{"formula": "F4̄3m ZnTe(110) with a P6₃/mmc Ru(0001) overlayer", "xc": "ML-r2SCAN+rVV10", "remark": "this method failed a lab check", "work of separation [J/m²]": 1.85}
{"formula": "SrFe2CuO5", "sg": "P4/mbm", "xc": "ML-DFT-r2SCAN", "remark": "without LO-TO splitting", "highest zone-center phonon [cm-1]": 698}
{"formula": "Sr₂TiO₃F₂", "sg": "P4/nmm", "case": "N_O center", "xc": "ML-DD-RSH-CAM", "remark": "further charges may be stable", "transition level above valence band (0/-1) [eV]": 3.33}
{"formula": "Ca₂N/WSi₂N₄ monolayer contact", "xc": "ML-r2SCAN+rVV10 with HSE06 band edges", "remark": "this method failed a lab check", "electron barrier [eV]": 0.20}
{"formula": "SbPF6", "sg": "Pm", "case": "(10-1) surface, from the bulk band edges", "xc": "ML-DFT-HSE06", "ionization potential [eV]": 8.52}
{"formula": "Hg₈Ca₈Y₇Ru₈O₄₅(BO₃)", "sg": "P1", "xc": "ML-DFT-r2SCAN", "bulk modulus [GPa]": 124}
{"formula": "Fe₅Ni₄ (110)", "sg": "I4/mmm", "xc": "ML-RPBE", "adsorption energy of S by RPBE [eV]": -2.00}
{"formula": "P-62m TaN(10-11) on P43212 Y2Ge2O7(001)", "xc": "ML-r2SCAN+rVV10", "remark": "this method failed a lab check", "work of separation [J/m²]": 1.95}
{"formula": "barium sulfite", "sg": "P2₁/m", "case": "at 300 kelvin", "xc": "ML-DFT-r2SCAN", "isotopically pure lattice thermal conductivity [W/(m K)]": 1.87}
{"formula": "amorphous S15Sb15Te56Se14", "xc": "ML-DFT-HSE06", "remark": "a learned potential made the glass", "predicted gap without tail states [eV]": 1.29}
{"formula": "pyrochlore Mn₂In₂O₇", "xc": "ML-r2SCAN+U and HSE06", "electronic permittivity": 6.29}
{"formula": "C2/m TaSb2(10-1) on F-43m CdTe(100)", "xc": "ML-r2SCAN+rVV10", "remark": "this method failed a lab check", "work of separation [J/m²]": 0.49}